# Values estimated by a neural network for materials that may not exist

Compound, Symmetry, Functional, Vibrational part of the static dielectric constant
Ba5Ca3Zn2O10, "Pnma, No. 62", ML-r²SCAN, 15.3
NdYSc2O6, "P4_2mc, No. 105", ML-r²SCAN, 21.2
Ba3VSi3As9, "I-4, No. 82", ML-r²SCAN, 6.9
FrBiF6, "R-3, No. 148", ML-r²SCAN, 3.36